compound & space group & method & remark & estimated band gap [eV] \\
\hline
SrMg$_2$AsN & P4/mmm & ML-HSE06 & - & 0.68 \\
KAsSb$_2$S$_6$ & P2$_1$ & ML-HSE06 & - & 2.48 \\
RaCu$_2$O$_3$ & P2$_1$/c & ML-HSE06 & - & 3.03 \\
Pb$_4$O$_2$SI$_2$ & C2/m & ML-HSE06 & - & 2.19 \\
Rb$_3$NbO$_4$ & P$\bar{4}$3m & ML-PBE0 & - & 5.64 \\
NaAgS & Pnma & ML-HSE06 & - & 2.27 \\
Zn$_{15}$Co$_7$SbSe$_2$O$_{32}$ & P1 & ML-HSE06 & - & 2.40 \\
Fr$_2$BaSc$_2$O$_7$ & I4/mmm & ML-HSE06 & - & 1.78 \\
BaCeZrSe$_2$S$_2$ & Cmcm & ML-HSE06 & - & 0.00 \\
Ba5CuIr4O18 & P1 & ML-HSE06 & - & 1.55 \\
CsIClF & R3m & ML-HSE06 & - & 3.53 \\
BaMg$_3$Zn$_2$ & C2/m & ML-HSE06 & - & 0.00 \\
Sr$_2$AuAs & R$\bar{3}$m & ML-HSE06 & - & 1.08 \\
cesium hexafluoroplatinate(IV) & Fm$\bar{3}$m & ML-HSE06 & - & 5.15 \\
Ti$_{18}$S$_{19}$ & Cm & ML-HSE06 & - & 0.00 \\
C3H6F3O3SSe2 & P-1 & ML-HSE06 & - & 2.07 \\
Ge$_2$Si$_2$Sb$_3$P & C2 & ML-GW (G0W0 from r2SCAN) & - & 0.86 \\
Mg$_8$O$_7$(O$_2$) & R$\bar{3}$m & ML-GW (G0W0 from r2SCAN) & - & 7.26 \\
SrBrCl & P2$_1$/m & ML-HSE06 & - & 6.01 \\
SrMg3GeN4 & P42/m & ML-HSE06 & - & 3.27 \\
La$_4$Bi$_3$Te$_3$Se & P2$_1$/c & ML-HSE06 & - & 0.00 \\
B$_{10}$H$_{10}$F$_2$O$_4$S$_2$ & P$\bar{1}$ & ML-HSE06 & - & 5.08 \\
CaZn$_6$CdGe$_2$AsP$_7$ & P2$_1$ & ML-HSE06 & - & 1.47 \\
SmAlSF$_4$ & Pm & ML-DD-RSH-CAM with spin-orbit coupling & 4f levels left out & 5.34 \\
Ta2NbGe3Se18 & P-1 & ML-HSE06 & - & 0.74 \\
MgAlON & Pna2$_1$ & ML-evGW0 & - & 5.80 \\
Rb$_4$KSBi$_2$ & P$\bar{6}$m2 & ML-HSE06 & - & 0.00 \\
Mn$_2$Cr$_5$SbO$_{12}$ & P$\bar{3}$m1 & ML-HSE06 & - & 3.16 \\
Ta$_4$TlIn$_2$H$_3$O$_{15}$ & Im$\bar{3}$m & ML-DD-RSH-CAM with spin-orbit coupling & - & 4.05 \\
La$_9$Eu$_3$InAs$_7$ & Pm$\bar{3}$m & ML-HSE06 & - & 0.00 \\
Zn$_{12}$C$_{23}$GeO$_{60}$ & Cm & ML-HSE06 & - & 5.60 \\
KAgPdI$_3$Br$_8$ & P$\bar{1}$ & ML-HSE06 & - & 0.58 \\